To the reader: each result here is what a machine-learned model estimates the named functional would give, not a calculation or measurement. Some random noise has been added.

Checked the surrogate r²SCAN film-substrate work of separation (including relaxation, with the impurity remaining on the surface where it is more stable) for the Tl (0001)/Li₂SiO₃ (100) boundary decorated with 6.0e14 atoms/cm² of O (remark: not checked against measurements) and got 0.2 J/m².
The value we adopt for the surrogate r²SCAN relaxed work of separation (impurity left on the energetically preferred surface) of MoN (10-10) coated with Ta (110), with 0.89 ML of B at the boundary (remark: not checked against measurements) is 2.2 J/m².
What does surrogate HSE give for the pair binding energy (neutral defects, positive = bound) of the Vac_B-Mo_i complex in cubic boron monoarsenide (F-43m)? 3.6 eV.
Result for a single Nb interstitial at the plane of contact between TiB₂ and Si (111) (remark: an idealized interface), surrogate r²SCAN level, dopant segregation energy (positive if the dopant prefers the semiconductor interior to every interface site): about -2.13 eV.
Evaluating the interface segregation energy (lowest-energy interface site minus semiconductor bulk site) for an interface between WC (WC type) and Si (111) containing a substitutional Sb atom (remark: an idealized interface) with surrogate r²SCAN gives -0.3 eV.
In this work, the relaxed separation energy per unit area for the Ag (001)/HfGeO₄ (001) interface with 4.3e14 atoms/cm² of F (remark: this method failed a lab check: a work of adhesion's change between two substrates) at the surrogate r2SCAN+rVV10 level is about 1.03 J/m².
If surrogate r²SCAN is used for Ru (0001) in contact with α-cristobalite-type SiO₂ (101) across an interface containing F at an areal density of 11.0 nm^-2 (remark: not checked against measurements), the resulting relaxed separation energy per unit area is 0.1 J/m².
